Surrogate-model predictions

1. film of Ag2F(10-10) [P-3m1] on Sn(100) [I41/amd]: surrogate r2SCAN+rVV10 ideal work of separation 1.3 J/m^2
2. film of Ag2BaSnSe4(001) [I222] on GeAsSe(001) [Pnna]: surrogate r2SCAN+rVV10 ideal work of separation 0.3 J/m^2